Within ML-r2SCAN+U, the Ni_Sb + Sb_Ni antisite pair in Ni₃Sb₄O₆F₆ [I4̄3m] (charge: 0) is found to have a formation energy of a close antisite pair of 2.95 eV.
Ca₃ScZn₉Co₇O₂₄ [C2] was studied in ML-r2SCAN+U, where its modulus of rigidity equals 60 GPa.
V₂Ni₂₁As₆ [Fm3̄m] was studied in ML-r2SCAN, where its α_V/3 at room temperature equals 12.8 ppm/K.
Ta2Co2AlSb [I-42d] (at 300 K) was studied in ML-r2SCAN+rVV10, where its k_L (no isotope scattering) equals 19.2 W/mK.
the InₓGa₁₋ₓAs (x = 0.5)/GaAs₁₋ₓSbₓ (x = 0.0625) heterojunction, strained to In₀.₈₂Al₀.₁₈As (001) was studied in ML-HSE06 + SOC (remark: this method failed a lab check), where its ΔE_v (In₀.₅Ga₀.₅As relative to GaAs₀.₉₃₇₅Sb₀.₀₆₂₅) equals -0.22 eV.
Zr₃Pa₂Ge₄Os₄Pd₄ [Immm] was studied in ML-r2SCAN, where its plasma frequency equals 2.15 eV.
Within ML-r2SCAN, a neutral Cr vacancy in Cr₇C₃N₃ [P312] (Cr-rich) is found to have a formation energy E_f of 1.94 eV.
Ca₃Ta₄O₁₂F₂(100) surface [C2/c] was studied in ML-r2SCAN, where its VBM depth below vacuum equals 7.13 eV.
Within ML-HSEsol, LiAg₃Cu₄In₈Te₁₆ [I4̄] is found to have an E_form of -0.42 eV/atom.
Within ML-r2SCAN+rVV10 with HSE06 band edges, C2/c Y2SiO5(10-1) on Fd-3m Si(111) is found to have a ΔE_v (Y₂SiO₅ relative to Si) of -4.07 eV.
Within ML-r2SCAN, a-Te₂₅.₈La₉.₁O₆₅.₂ (remark: a learned potential made the glass) is found to have a static relative permittivity ε_r of 18.6.
Si covered by a-Y₀.₈Si₀.₂O₁.₆ was studied in ML-r2SCAN with hybrid band edges (remark: a learned potential made the glass; this method failed a lab check), where its ΔE_c (Y₀.₈Si₀.₂O₁.₆ relative to Si) equals 1.96 eV.
Within ML-r2SCAN with HSE06 band edges, Al on the Si site in Si₃N₄ [P31c] (remark: further charges may be stable) is found to have a trap level E_t − E_v (0/−) of 1.00 eV.
Within ML-r2SCAN, SrPt₄Si [P6/mmm] is found to have a plasma frequency of 4.44 eV.
CrPbF₅ [C2/c] was studied in ML-r2SCAN+U, where its predicted energy band gap equals 3.01 eV.
Within ML-r2SCAN, V2SnC [R-3m] is found to have an electron-phonon resistivity at 300 K of 28.0 μΩ cm.